Output of a DFT surrogate for real and hypothetical materials

Q: What does ML-DFT-HSE06 give for a neutral oxygen vacancy in Ca$_{4}$Ta$_{2}$O$_{9}$ (P$\bar{3}$c1) (under oxygen-rich conditions)?
A: The formation energy E$_{f}$ is 6.47 eV.

Q: What does ML-DFT-r2SCAN give for a neutral carbon vacancy in La$_{2}$C$_{2}$O$_{7}$ (Fd$\bar{3}$m) (under carbon-rich conditions)?
A: The formation energy E$_{f}$ is 6.31 eV.

Q: What does ML-DFT-r2SCAN give for a neutral oxygen vacancy in Ra$_{4}$Hf$_{3}$O$_{10}$ (Cmc2$_{1}$) (under oxygen-rich conditions)?
A: The formation energy E$_{f}$ is 6.60 eV.

Task: estimate the ML-DFT-r2SCAN result for a neutral nitrogen vacancy in La$_{2}$Si$_{3}$O$_{3}$N$_{4}$ (P$\bar{4}$2$_{1}$m) (under nitrogen-rich conditions).
Answer: formation energy E$_{f}$ 4.90 eV

Task: estimate the ML-DFT-r2SCAN result for a neutral Si vacancy in Ga6Si3Ge2Se2S21 (P1) (Si-rich).
Answer: formation energy E$_{f}$ 3.13 eV

Q: What does ML-DFT-r2SCAN give for a neutral oxygen vacancy in HfZrSO$_{3}$ (I4$_{1}$md) (under oxygen-rich conditions)?
A: The formation energy E$_{f}$ is 6.40 eV.

Task: estimate the ML-DFT-r2SCAN result for a neutral zirconium vacancy in ZrVGe$_{2}$ (P2$_{1}$/m) (under zirconium-rich conditions).
Answer: formation energy E$_{f}$ 2.96 eV

Task: estimate the ML-DFT-r2SCAN result for a neutral boron vacancy in La$_{8}$Rh$_{4}$B (Fd$\bar{3}$m) (under boron-rich conditions).
Answer: formation energy E$_{f}$ 0.29 eV

Q: What does ML-r²SCAN+rVV10 give for a neutral arsenic vacancy in AlGa$_{2}$As$_{3}$ (Cc) (under arsenic-rich conditions)?
A: The formation energy E$_{f}$ is 3.94 eV.

Q: What does ML-DFT-r2SCAN give for a neutral phosphorus vacancy in ThZnPN (R$\bar{3}$m) (under phosphorus-rich conditions)?
A: The formation energy E$_{f}$ is 3.25 eV.

Q: What does ML-DFT-r2SCAN give for a neutral oxygen vacancy in C$_{15}$H$_{18}$Cl$_{2}$O (C2/m) (under oxygen-rich conditions)?
A: The formation energy E$_{f}$ is 3.17 eV.

Q: What does ML-DFT-r2SCAN give for a neutral B vacancy in Ca2BN2Cl (Pnma) (B-rich)?
A: The formation energy E$_{f}$ is 5.20 eV.

Q: What does ML-r²SCAN+rVV10 give for a neutral sodium vacancy in Na$_{3}$BiS$_{4}$ (C2/m) (under sodium-rich conditions)?
A: The formation energy E$_{f}$ is 3.43 eV.

Q: What does ML-DFT-r2SCAN give for a neutral O vacancy in AgAsOSe (P21) (O-rich)?
A: The formation energy E$_{f}$ is 2.63 eV.

Task: estimate the ML-DFT-r2SCAN result for a neutral Cu vacancy in LaCu2Si2 (P4/nmm) (Cu-rich).
Answer: formation energy E$_{f}$ 1.15 eV

Q: What does ML-DFT-r2SCAN give for a neutral In vacancy in InNi2Ge2 (I4/mmm) (In-rich)?
A: The formation energy E$_{f}$ is 1.02 eV.